Surrogate-model predictions

Formula, Space group, System, Method, Remark, Result
fluorite CaF2, -, first-neighbour pair formed by a vacancy left by a missing Ca atom and Br occupying one F site, ML-predicted HSE06, -, charge-conserving binding energy for Br_F(0) + v_Ca(-2) → Br_F–v_Ca(-2) 1.16 eV
C, Fd-3m, Be substituting for C paired with substitutional In on the C sublattice, ML-estimated HSE06, shallow levels aren't counted, transition level above valence band (0/-1) 2.3 eV
MgO, -, "As_i with charge +1, rock-salt", ML-predicted r2SCAN, -, energy barrier for diffusion (excluding formation) 1.03 eV
LaAlO3, R-3c, "Sb atom at an interstitial site with charge +3, rhombohedral", ML-estimated HSE06, -, hopping barrier for long-range diffusion 1.78 eV
wurtzite AlN, P63mc, single I atom replacing N next to Fe substituting for Al, surrogate HSE06, -, fixed-charge binding energy for Fe_Al(-1) + I_N(0) → Fe_Al–I_N(-1) 1.04 eV
zinc-blende GaAs, -, Ge on Ga's site next to N on As's site, ML-estimated HSE06, shallow levels aren't counted, transition level above valence band (+1/0) 1.09 eV
α-Al2O3, -, Ca_Al-Re_Al complex, surrogate HSE06, shallow levels aren't counted, transition level above valence band (-1/-2) 6.94 eV
zincite (ZnO), -, complex of an Ag_Zn substitution and Cu on the Zn site, estimated HSE06, shallow levels aren't counted, (+1/0) level measured from the valence band maximum 0.27 eV
wurtzite GaN, -, Be atom at an interstitial site beside Ta at a Ga site, ML-estimated HSE06, -, neutral complex dissociation energy 0.79 eV
TiO2, -, "Zn_Ti–V_Ti pair with charge -6, rutile", surrogate r2SCAN, -, migration barrier 1.58 eV
polar orthorhombic HfO2, -, Sc on Hf's site next to interstitial Ni, surrogate HSE06, -, "energy lowering upon pairing, Sc_Hf(-1) + Ni_i(0) → Sc_Hf–Ni_i(-1) 0.3 eV"
cubic CeO2, -, La_Ce substitutional defect adjacent to the Cu interstitial, surrogate HSE06, -, binding energy evaluated at mid-gap 0.65 eV
4H-SiC, -, V_C defect next to a single Cu interstitial, estimated HSE06, -, Fermi-level-dependent binding energy at the conduction band's bottom 2.5 eV
beta-Si3N4, -, Ca on Si's site next to Re on Si's site, ML-HSE06, shallow levels aren't counted, charge transition level (+2/+1) below the conduction band minimum 5.4 eV
"Hf0.5Zr0.5O2 in hafnia's polar orthorhombic form, with Hf and Zr in alternate (001) planes", -, C_Hf-Ti_Hf complex, surrogate HSE06, shallow levels aren't counted, thermodynamic +1/0 level above the valence band 0.97 eV
germanium, -, "nearest-neighbor pair of a Li atom at an interstitial site and an extra, interstitial Cu atom", surrogate HSE06, -, defect-pair binding energy for Cu_i(+1) + Li_i(+1) → Cu_i–Li_i(+2) -0.13 eV
h-BN, P63/mmc, complex of substitutional Al on the B sublattice and La on the B site, ML-HSE06, -, binding energy (positive if they attract) (Al_B(-1) + La_B(0) → Al_B–La_B(-1)) 0.86 eV
hexagonal La2O3, -, interstitial Be next to interstitial H, ML-estimated HSE06, -, neutral binding energy 1.89 eV
CdTe, F-43m, "Cr(i) carrying total charge +1, zinc-blende", ML-estimated HSE06, -, migration barrier 0.49 eV
diamond cubic Si, Fd-3m, interstitial Cl next to interstitial Co, ML-HSE06, shallow levels aren't counted, location of ε(+2/+1) above the valence band edge 0.57 eV
InGaZnO4, P2/m, "substitutional Be on the Zn sublattice beside B in place of one Zn atom, an ordered alloy", ML-predicted HSE06, -, pair binding energy (B_Zn(+1) + Be_Zn(0) → B_Zn–Be_Zn(+1)) 0.12 eV
zinc-blende GaP, -, Ba_Ga + V_Ga complex in the -4 charge state, ML-estimated HSE06, -, energy barrier for diffusion (excluding formation) 2.48 eV
monoclinic ZrO2, P21/c, first-neighbour pair formed by Sc occupying one Zr site and the O interstitial, ML-estimated HSE06, shallow levels aren't counted, ε(0/-1) above the valence band maximum 1.3 eV
ZrSiO4, I41/amd, Al on Si's site next to B on Si's site, estimated HSE06, -, "complex binding energy, Al_Si(0) + B_Si(0) → Al_Si–B_Si(0) 1.07 eV"
litharge-type SnO, -, Ta in place of one Sn atom paired with Y at a Sn site, ML-estimated HSE06, -, complex binding energy with E_F at the valence band's top -0.16 eV
zinc-blende InP, -, nearest-neighbour configuration of Ca on the In sublattice and the V_In defect, ML-estimated HSE06, shallow levels aren't counted, transition level above valence band (-2/-3) 1.03 eV
tungstenite (WS2), P63/mmc, Nb substituting for W beside Li at a W site, ML-HSE06, -, binding energy (attraction positive) for Li_W(-1) + Nb_W(-1) → Li_W–Nb_W(-2) -0.22 eV
GaSb, -, "S interstitial, q = 0, zinc-blende", ML-estimated HSE06, -, diffusion barrier 0.93 eV
CoSi2, Fm-3m, "Co-site Cr with an adjacent Co vacancy, fluorite-type", estimated r2SCAN, -, migration energy 2.53 eV
Cu2O, Pn-3m, N on O's site next to interstitial Be, ML-HSE06, -, binding energy when E_F lies at the valence band's top 1.3 eV
β-Ga2O3, -, Cu on Ga's site next to Hf on Ga's site, estimated HSE06, -, binding energy of the pair in charge state -1 1.03 eV
HfSiO4, I41/amd, "interstitial Ge, q = +2, zircon-type", ML-HSE06, -, activation energy for migration 0.69 eV